Neural-network predictions for known or invented materials (not calculations).

ML-HSE06 hybrid DFT run on CaTaPO6 (space group P4_2nm) finished: estimated band gap = 3.79 eV
ML-HSE06 hybrid DFT run on C4H8Cl2NpO3 (space group C2/c) finished: estimated band gap = 3.44 eV
ML-HSE06 hybrid DFT run on BaPSe3 (space group P21/c) finished: estimated band gap = 3.18 eV
ML-HSE06 hybrid DFT run on SrMgSi4O10 (space group P4/ncc) finished: estimated band gap = 6.34 eV